Values estimated by a neural network for known or invented materials.

1. double-layer Zr2PS2: ML-r²SCAN+rVV10 (remark: this method failed a lab check) work of separation W_sep 0.327 J/m^2
2. bilayer AlSiSe3: ML-r²SCAN+rVV10 (remark: this method failed a lab check) work of separation W_sep 0.246 J/m^2
3. bilayer TaOsTe4: ML-r²SCAN+rVV10 (remark: this method failed a lab check) work of separation W_sep 0.364 J/m^2
4. double-layer Bi3Se4: ML-r²SCAN+rVV10 (remark: this method failed a lab check) work of separation W_sep 0.315 J/m^2